Estimates for ideal, clean interfaces

At the ML-estimated r²SCAN+rVV10 level, niobium monoxide-structured NbO (110) with an Ir (001) overlayer (remark: this method has passed no lab check, and failed one on pairs that react) shows a work of separation of 4.2 J/m². According to ML-estimated r²SCAN+rVV10, Pm-3m TbHg(110) on R-3m Sb(0001) has a work of separation of 1.37 J/m². According to ML-estimated r²SCAN+rVV10, Co2MnGa (110)/Ru (0001) has a work of separation of 5.08 J/m². According to ML-estimated r²SCAN+rVV10, RhSi (110)/Ag2BaSnS4 (001) (remark: this method failed a lab check: work of separation) has a work of separation of 0.97 J/m². At the ML-estimated r²SCAN+rVV10 level, CuAl2-structured W2B (101) with a Cu (111) overlayer (remark: this method has passed no lab check, and failed one on pairs that react) shows a work of separation of 3.93 J/m². At the ML-estimated r²SCAN+rVV10 level, V2AlC (0001)/LaSb (100) shows a work of separation of 2.47 J/m². According to ML-estimated r²SCAN+rVV10, R-3m PdCoO2(0001) on Fm-3m SrCl2(110) (remark: this method failed a lab check: work of separation) has a work of separation of 1.22 J/m². According to ML-estimated r²SCAN+rVV10, FeAl3Si2 (110)/PtCoO2 (0001) has a work of separation of 6.01 J/m². At the ML-estimated r²SCAN+rVV10 level, ferroelectric orthorhombic ZrO2 (110)/AlO2H (100) shows a work of separation of 1.52 J/m². According to ML-estimated r²SCAN+rVV10, Bi (0001)/Bi4O7 (010) (remark: this method failed a lab check: work of separation) has a work of separation of 0.27 J/m². According to ML-estimated r²SCAN+rVV10, P6222 NbGe2(10-10) on Fm-3m NdN(100) (remark: this method failed a lab check: work of separation) has a work of separation of 1.8 J/m². At the ML-estimated r²SCAN+rVV10 level, HfH2 (101)/HfSi (001) shows a work of separation of 2.29 J/m². According to ML-estimated r²SCAN+rVV10, CoGa (110)/TiO (201) has a work of separation of 2.67 J/m². At the ML-estimated r²SCAN+rVV10 level, MgPd (110)/ZrRu (100) shows a work of separation of 3.12 J/m². According to ML-estimated r²SCAN+rVV10, Ga2Te5 (101)/La2O2S (01-11) has a work of separation of 0.36 J/m². At the ML-estimated r²SCAN+rVV10 level, Cs (111)/YNi2 (111) shows a work of separation of 0.79 J/m². At the ML-estimated r²SCAN+rVV10 level, Pnnm OsAs2(010) on Pbcm TlF(001) shows a work of separation of 0.64 J/m². According to ML-estimated r²SCAN+rVV10, K2PtCl6 (111)/PbI2 (0001) [4H polytype] has a work of separation of 0.17 J/m². According to ML-estimated r²SCAN+rVV10, Im-3m W(100) on Pm-3m LuPd(100) has a work of separation of 3.89 J/m². According to ML-estimated r²SCAN+rVV10, YScO3 (100)/PdS (101) has a work of separation of 1.18 J/m². At the ML-estimated r²SCAN+rVV10 level, ScS (100)/SrHg (100) shows a work of separation of 0.91 J/m². At the ML-estimated r²SCAN+rVV10 level, PtAl (100)/YCo5 (10-10) shows a work of separation of 3.21 J/m². According to ML-estimated r²SCAN+rVV10, HfIr3 (110)/RbErS2 (0001) (remark: this method failed a lab check: work of separation) has a work of separation of 0.45 J/m². At the ML-estimated r²SCAN+rVV10 level, Im-3m Nb(100) on R-3m KLaO2(0001) (remark: this method failed a lab check: work of separation) shows a work of separation of 0.41 J/m².